Surrogate-model predictions for materials that may not exist (not first-principles results)

Task: estimate the ML-r2SCAN+rVV10 result for a (01$\bar{1}$2)-oriented surface of Ga$_2$SrTa$_2$Ti$_2$ [No. 160].
Answer: electron work function 3.43 eV

Task: estimate the ML-r2SCAN+rVV10 result for Pb2O3 [C2/m].
Answer: formation energy per atom -1.11 eV per atom

Task: estimate the ML-r²SCAN result for the (100) surface of Mg3Sr7Pd2 [I4/mmm].
Answer: H$_2$O adsorption energy (r2SCAN) -0.86 eV

Q: What does ML-HSE06 give for F$_6$NiSrTl$_2$ [No. 225]?
A: The predicted energy gap is 5.32 eV.

Q: What does ML-r2SCAN+rVV10 with HSE06 band edges give for Pm-3m Sc3InN(100) on Fm-3m ScN(100) (remark: this method failed a lab check)?
A: The n-type Schottky barrier height is -0.07 eV.

Task: estimate the ML-r2SCAN with hybrid band edges result for GaN with an amorphous Nb$_{0.5}$Si$_{0.5}$O$_{1.37}$N$_{0.59}$ overlayer (remark: a learned potential made the glass; this method failed a lab check).
Answer: CBM of the insulator relative to the semiconductor 0.91 eV

Task: estimate the ML-HSE06 result for the $\mathrm{N_{Te}}$ defect in Ca$_3$O$_{12}$Te$_2$Zn$_3$ [No. 230] (remark: further charges may be stable).
Answer: ε(0/1-) − E$_v$ 1.88 eV

Q: What does ML-r²SCAN give for amorphous Ga55Al26Sr19 oxide (remark: a learned potential made the glass)?
A: The energy of formation (E$_{form}$) is -2.66 eV per atom.